Machine-learning estimates, not calculations

Calculations on the Sc-Mn pair (Sc(Mg)–Mn(Mg)) in rock-salt MgO with estimated HSE06 (remark: shallow levels aren't counted) yield an acceptor ionization energy (0/-1) of 6.51 eV.
With ML-predicted HSE06, we obtain for Y on Si's site next to interstitial K in alpha-quartz SiO2 in P3221 (remark: shallow levels aren't counted) a (+2/+1) CTL above the VBM of 0.36 eV.
Calculations on the Na-Bi pair (Na(i)–Bi(Si)) in diamond cubic Si with estimated HSE06 (remark: shallow levels aren't counted) yield a (+1/0) CTL above the VBM of 0.95 eV.
Calculations on the Cu-C pair (Cu(i)–C(In)) in CuAu-I ordered In0.5Ga0.5As in P-4m2, No. 115 (chemically ordered alloy) with ML-estimated HSE06 (remark: shallow levels aren't counted) yield a (+2/0) CTL above the VBM of 0.44 eV.